Surrogate-model predictions

Cmcm La3TaO7(001) deposited on R3m GeTe(11-20) was studied in ML-predicted r²SCAN+rVV10, where its work of separation per unit area equals 0.8 J m⁻².
Within ML-predicted r²SCAN+rVV10, I4/mcm W5Si3(100) on I4/mmm Ca4Bi2O(001) (remark: this method failed a lab check: work of separation) is found to have a work of separation per unit area of 1.5 J m⁻².
I4/mcm Mo5Ge3(101) deposited on Pm-3m PrHg(111) was studied in ML-predicted r²SCAN+rVV10, where its work of separation per unit area equals 2.7 J m⁻².
Within ML-predicted r²SCAN+rVV10, Pnma ZrPtGe(001) deposited on P213 PtAl(111) is found to have a work of separation per unit area of 3.8 J m⁻².